Machine-learning estimates, not calculations

| Crystal | Symmetry | System | Method | Result |
|---|---|---|---|---|
| alpha-quartz SiO2 | P3221 | F on O's site next to interstitial Cu | ML-estimated hybrid DFT (HSE06) | binding energy of the complex for Fermi level at the conduction band minimum (energy released on pairing) 0.07 eV |
| hafnia (HfO2) | Pca2_1 | Lu_{Hf}-V_{Hf} associate | surrogate hybrid DFT (HSE06) | binding energy of the complex for Fermi level at the host's own trapped hole's level (energy released on pairing) 0.69 eV |
| zinc-blende ZnS | - | N_{S}-Mn_{i} associate | ML-hybrid DFT (HSE06) | binding energy of the complex for (N_{S}-Mn_{i})•• from N_{S}× + Mn_{i}•• (energy released on pairing) 2.13 eV |
| silicon (Si) | - | Na_{i}-Si_{i} associate | ML-predicted hybrid DFT (HSE06) | binding energy of the complex for (Na_{i}-Si_{i})′ from Na_{i}• + Si_{i}′ + e⁻ (energy released on pairing) 1.23 eV |